Machine-learning estimates, not calculations

Within estimated HSE06, substitutional As on the Ga site and Y on the Ga sublattice side by side in zinc-blende GaAs (F-43m) is found to have a complex binding energy, As_Ga(0) + Y_Ga(0) → As_Ga–Y_Ga(0) of 0.2 eV. The vanadium interstitial neighboring titanium substituting for indium in CuAu-type GaInAs$_2$ (compositionally ordered alloy) was studied in ML-predicted HSE, where its pair binding energy ($\mathrm{Ti_{In}}^{+1}$ + $\mathrm{vanadium_{i}}^{+2}$ ⇌ ($\mathrm{Ti_{In}}$–$\mathrm{vanadium_{i}}$)$^{+3}$, > 0 is attractive) equals -0.46 eV. Within ML-estimated HSE06, an empty Zn lattice site and the S_Se substitutional defect side by side in zinc-blende ZnSe is found to have an energy gain upon S_Se(0) + v_Zn(-1) → S_Se–v_Zn(-1) of 0.25 eV. Within ML-predicted HSE06, Nb on Hf's site next to interstitial F in m-HfO2 (remark: shallow levels aren't counted) is found to have a transition level above valence band (-1/-2) of 4.68 eV. The B_Si-Re_Si pair in hafnon, HfSiO4 was studied in ML-estimated HSE06, where its binding energy (positive if they attract) (B_Si(0) + Re_Si(+3) → B_Si–Re_Si(+3)) equals 0.02 eV. Within estimated HSE06, the nearest-neighbour configuration of one N atom in place of a host O atom and an interstitial F atom in rock-salt MgO is found to have a pair binding energy at total charge +4 of 2.5 eV. Within ML-predicted r2SCAN, Ag in interstitial configuration, q = +2 in Si3N4 (P63/m) (β-phase) is found to have a migration barrier of 0.16 eV. A Cu_Be substitution paired with a gallium atom occupying a beryllium site in wurtzite BeO was studied in ML-HSE06, where its binding energy (positive if they attract) (Cu_Be(+1) + Ga_Be(+1) → Cu_Be–Ga_Be(+2)) equals -0.56 eV. Fe on Ga's site next to Fe on Ga's site in β-Ga2O3 was studied in ML-predicted HSE06 (remark: shallow levels aren't counted), where its transition level above valence band (0/-1) equals 3.83 eV. A nearest-neighbor pair of an O interstitial and a Zn_Ge substitution in germanium was studied in ML-estimated HSE06, where its binding energy (positive if they attract) (Zn_Ge(-2) + O_i(0) → Zn_Ge–O_i(-2)) equals 0.03 eV. Within ML-r2SCAN, Pd in interstitial configuration with charge 0 in rutile GeO2 is found to have a migration barrier of 0.37 eV. Au interstitial in charge state -1 in orthorhombic YF3 was studied in ML-estimated r2SCAN, where its diffusion barrier equals 1.02 eV. Within surrogate HSE06, a complex of B substituting for Si and an extra, interstitial O atom in alpha-quartz SiO2 (P3221) (remark: shallow levels aren't counted) is found to have a transition level above valence band (0/-1) of 3.25 eV. Within ML-predicted HSE06, the P_N-V_Al complex in wurtzite AlN is found to have a complex binding energy for total charge 0 of 3.4 eV. Iron at an aluminum site paired with a vacancy on the aluminum site in α-Al2O3 was studied in ML-predicted HSE06, where its binding energy evaluated at the valence band's top equals -0.82 eV. The C_i-Mn_i pair in rhombohedral LaAlO3 (R-3c) was studied in estimated HSE06 (remark: shallow levels aren't counted), where its E(+1/0) − E_VBM equals 3.66 eV. Within ML-predicted HSE06, one Cl atom in place of a host O atom immediately neighbouring the N_O substitutional defect in cuprite Cu2O (remark: shallow levels aren't counted) is found to have a thermodynamic +1/0 level above the valence band of 0.26 eV. The nearest-neighbour configuration of Ca occupying one C site and an empty C lattice site in 4H-SiC was studied in surrogate HSE06 (remark: shallow levels aren't counted), where its E(+2/+1) − E_VBM equals 0.94 eV. Within surrogate HSE06, a complex of Li in place of one Ga atom and a Co atom at an interstitial site in wurtzite GaN is found to have a E_B (neutral) of 5.93 eV. Within surrogate r2SCAN, Si migration by the interstitial mechanism in ZrO2 (P42/nmc) (tetragonal, charge +2) is found to have a migration energy of 1.72 eV. I migration by the vacancy mechanism in TiO2 (P42/mnm) (rutile, on O's site, paired with a vacancy of O, charge +3) was studied in ML-estimated r2SCAN, where its migration enthalpy equals 1.97 eV. Within ML-HSE06, substitutional C on the O sublattice paired with a F atom occupying an O site in wurtzite ZnO is found to have a binding energy of the complex formed via C_O(+2) + F_O(+1) → C_O–F_O(+3) of -0.68 eV. Within ML-predicted HSE06, the Ca_Ti-Na_i pair in antiferrodistortive SrTiO3 is found to have a neutral binding energy of 2.4 eV. Within ML-HSE06, a complex of gallium at a hafnium site and substitutional zinc on the zirconium sublattice in HfZrO4 (Pc) (an ordered alloy) is found to have a pair binding energy at total charge 0 of 0.91 eV.